intermetallic Er₂Mn₃Sn₂ (R3m) | ML-r²SCAN | interband contribution to ε2 at 2 eV: 16.2
Ba₃Y₂Sc₄ZnIn₆ (P4₂/m) | ML-r²SCAN | interband contribution to ε2 at 2 eV: 16.0
La₆PAs₅ (C2/m) | ML-r2SCAN+rVV10 | interband contribution to ε2 at 2 eV: 7.9
Pt4AuGe5 (P4/mmm) | ML-r²SCAN | interband contribution to ε2 at 2 eV: 21.2